Properties predicted by machine learning for real and hypothetical materials (not simulated directly)

| crystal | space group | system | theory | CV [MJ/(m³ K)] |
|---|---|---|---|---|
| Sr2Ga3N4 | F-43m, cubic | evaluated at temperature T = 300 K | ML-r2SCAN | 2.29 |
| SrAu2GaSeS3 | P1, triclinic | evaluated at temperature T = 300 K | ML-r2SCAN+rVV10 | 1.66 |
| La2SiO4(CO3) | P-1 | at 300 K | ML-r2SCAN | 2.17 |
| FeSbAs2O8 | P21/c, monoclinic | evaluated at temperature T = 300 K | ML-r2SCAN | 2.29 |
| Ra3V2O8 | R-3m | at 300 K | ML-r2SCAN | 1.95 |
| CaAl2GeO6 | C2/c | at 300 K | ML-r2SCAN | 2.26 |
| Cs5NaBeSiS6 | P-1, triclinic | evaluated at temperature T = 300 K | ML-r2SCAN+rVV10 | 1.22 |
| UGaO5 | Pbcm | at 300 K | ML-r2SCAN+U | 2.44 |
| Tb3AlCu6Tc8Ag2S24 | C2/m, monoclinic | evaluated at temperature T = 300 K | ML-r2SCAN | 2.02 |
| Li2MgSnTe4 | I-4, tetragonal | evaluated at temperature T = 300 K | ML-r2SCAN+rVV10 | 1.18 |
| Na2Ga2Se4S | P1, triclinic | evaluated at temperature T = 300 K | ML-r2SCAN | 1.51 |
| BaMgZn8Te8Se2 | P42/mcm, tetragonal | evaluated at temperature T = 300 K | ML-r2SCAN+rVV10 | 1.40 |